Properties predicted by machine learning for materials that may not exist (not first-principles results)

When a neutral Sb vacancy in La3SbO7 (P-1) (Sb-rich) is calculated with ML-r2SCAN, the E_form is 10.44 eV.

When the neutral oxygen vacancy in Cu3WO6 (Ia-3) (O-rich chemical potentials) is calculated with ML-r2SCAN, the E_form is 2.73 eV.

When the neutral nitrogen vacancy in ZnAl2GeN4 (I-42m) (N-rich chemical potentials) is calculated with ML-r2SCAN, the E_form is 4.76 eV.

We ran ML-r2SCAN+rVV10 on the neutral selenium vacancy in InGa2Se4 (Cc) (Se-rich chemical potentials) and found that its E_form is 1.90 eV.

When the neutral gold vacancy in Cu4AuC3 (P63/mmc) (Au-rich chemical potentials) is calculated with ML-r2SCAN, the E_form is 0.85 eV.

We ran ML-r2SCAN+rVV10 on the neutral oxygen vacancy in Cs2CdSnO4 (I-42m) (O-rich chemical potentials) and found that its E_form is 3.13 eV.

We ran ML-r2SCAN on a neutral O vacancy in Na3PO4 (P-43n) (O-rich) and found that its E_form is 5.10 eV.

When the neutral copper vacancy in K10Cu3Sn4Ir (Pm-3m) (Cu-rich chemical potentials) is calculated with ML-r2SCAN, the E_form is 0.28 eV.

We ran ML-r2SCAN+rVV10 on the neutral silicon vacancy in Si13As9 (C2/m) (Si-rich chemical potentials) and found that its E_form is 1.81 eV.

We ran ML-r2SCAN on the neutral boron vacancy in stillwellite-type barium borophosphate (B-rich chemical potentials) and found that its E_form is 9.81 eV.

We ran ML-r2SCAN on the neutral germanium vacancy in Ge3Cu (I4/mmm) (Ge-rich chemical potentials) and found that its E_form is 0.82 eV.

We ran ML-r2SCAN on the neutral yttrium vacancy in Y2Sc2Si2C (I4/mmm) (Y-rich chemical potentials) and found that its E_form is 4.56 eV.

We ran ML-r2SCAN on the neutral cadmium vacancy in Cd3InS4 (Pmn21) (Cd-rich chemical potentials) and found that its E_form is 0.87 eV.

When the neutral sulfur vacancy in Mn3PtS6 (C2/m) (S-rich chemical potentials) is calculated with ML-r2SCAN, the E_form is 1.32 eV.

When the neutral thallium vacancy in TlSn2Cl5 (I4/mcm) (Tl-rich chemical potentials) is calculated with ML-r2SCAN+rVV10, the E_form is 2.99 eV.

When the neutral tellurium vacancy in In3Te4 (R-3m) (Te-rich chemical potentials) is calculated with ML-r2SCAN+rVV10, the E_form is 1.46 eV.

We ran ML-r2SCAN on the neutral oxygen vacancy in CaBi2SiO6 (P-1) (O-rich chemical potentials) and found that its E_form is 3.91 eV.

We ran ML-r2SCAN on the neutral selenium vacancy in Sr6ZrSe8 (Fm-3m) (Se-rich chemical potentials) and found that its E_form is 4.84 eV.

We ran ML-r2SCAN on the neutral boron vacancy in dinickel boride (Ni2B) (I4/mcm) (B-rich chemical potentials) and found that its E_form is 1.21 eV.

We ran ML-r2SCAN on the neutral gallium vacancy in Ti3Mo3Ga2 (R32) (Ga-rich chemical potentials) and found that its E_form is 3.66 eV.

We ran ML-r2SCAN on the neutral carbon vacancy in ordered ScVGa0.5Al0.5C (P-6m2) (C-rich chemical potentials) and found that its E_form is 2.53 eV.

When the neutral copper vacancy in Ni6Cu5Ge (Immm) (Cu-rich chemical potentials) is calculated with ML-r2SCAN, the E_form is 1.32 eV.

We ran ML-r2SCAN on the neutral gallium vacancy in Sr5MgGa2 (I4/mcm) (Ga-rich chemical potentials) and found that its E_form is 1.13 eV.

We ran ML-r2SCAN on a neutral O vacancy in Ba8Bi7O24 (P3m1) (O-rich) and found that its E_form is 0.62 eV.